{"compound": "hexagonal Ti₅NSb₃", "space_group": "P6₃/mcm", "method": "ML-r²SCAN", "633 nm reflectance [%]": 51.5}
{"compound": "tetragonal SrLa₂CoSe₅", "space_group": "I4/mcm", "method": "ML-HSE06", "index of refraction": 2.69}
{"compound": "hexagonal Hf₅Si₃ (101̄0) grown on cubic RuAl (110)", "method": "ML-r2SCAN+rVV10", "work function difference (Hf₅Si₃ minus RuAl) [eV]": -0.92}
{"compound": "cubic Pr₂Ge₂O₇", "space_group": "Fd3̄m", "method": "ML-HSE06", "electronic polarizability αe [Å³ per formula unit]": 15.9}
{"compound": "monoclinic ScBe₉Al₃", "space_group": "P2/m", "method": "ML-r²SCAN", "DOS(EF) [per eV per atom]": 0.194}
{"compound": "AgV5O8", "space_group": "R-3m", "method": "ML-r2SCAN+U shifted to the HSE06 gap", "Δn(589 nm)": 0.41}
{"compound": "monoclinic Y₂Fe₂Sb₂C", "space_group": "C2/m", "system": "(1 0 0) slab", "method": "ML-r²SCAN", "isotropic surface stress f (tensile positive) [N/m]": 0.57}
{"compound": "Sn5SbSe4", "space_group": "I4/m", "method": "ML-r2SCAN+rVV10", "energy of the lowest plasmon mode [eV]": 15.5}
{"compound": "triclinic BaPtAgIn", "space_group": "P1̄", "method": "ML-r²SCAN", "550 nm reflectance [%]": 49.4}
{"compound": "triclinic C₁₄H₈Zr₂N₁₂W", "space_group": "P1̄", "method": "ML-r2SCAN+rVV10 shifted to the HSE06 gap", "direct-transition absorption coefficient α(589 nm) [per μm]": 0.1}
{"compound": "Te14H4O6", "space_group": "P21/c", "method": "ML-r2SCAN+rVV10", "mass per unit volume [g/cm3]": 5.48}
{"compound": "tetragonal Fe₃Hg", "space_group": "I4/mmm", "method": "ML-r²SCAN", "vF,rms [×10⁵ m/s]": 5.77}
{"compound": "Zr6ZnGaAu6", "space_group": "Amm2", "method": "ML-r²SCAN", "lightness (L*)": 78.7}
{"compound": "L12 NbRh₃ (110) grown on rhombohedral RbLuO₂ (0001), lattice match 3", "method": "ML-r2SCAN+rVV10", "interfacial dipole [eV]": 2.77}
{"compound": "tetragonal Zr₂Rh₅AlB₂", "space_group": "P4/mbm", "method": "ML-r²SCAN", "vF,rms [×10⁵ m/s]": 4.65}
{"compound": "monoclinic Ba₂Ge₃O₈", "space_group": "P2₁/c", "system": "gallium atom occupying a germanium lattice site, at the allowed chemical potentials that minimize its formation energy", "method": "ML-r2SCAN with HSE06 band edges", "remark": "further charges may be stable", "formation energy at the VBM for charge state -1 [eV]": 3.44}